# Machine-learning estimates for materials that may not exist (not first-principles results)

monoclinic C₈H₁₅NO₆ (space group P2₁, No. 4) / ML-HSE / estimated spin-orbit-corrected direct band-gap energy 5.81 eV